Rough figures, taken from calculations and perturbed at random

Within approximate HSE06, an Y–N defect pair (Y_Hf–N_O) in monoclinic hafnium dioxide (space group No. 14) (remark: N_O(+5) may not be converged) is found to have a binding energy (positive if they attract) (N_O(+5) + Y_Hf(-1) → N_O–Y_Hf(+4)) of 1.42 eV. P on In's site next to P on In's site in zinc-blende InP (space group F-43m) was studied in approximate HSE06, where its binding energy (positive if they attract) (P_In(0) + P_In(0) + 2 e⁻ → P_In–P_In(-2)) equals 0.87 eV.